1. BaSrAg2Se2F2 (P4mm): ML-DFT-r2SCAN modulus of rigidity 25.4 GPa
2. Ca$_2$SbWAu$_6$ (Cmmm, #65): ML-r²SCAN+rVV10 modulus of rigidity 26.7 GPa
3. TiW$_2$Fe$_2$ intermetallic (R-3m, #166): ML-DFT-r2SCAN modulus of rigidity 90 GPa
4. Rb$_3$SiS$_3$ (C2/m, #12): ML-r²SCAN+rVV10 modulus of rigidity 12.2 GPa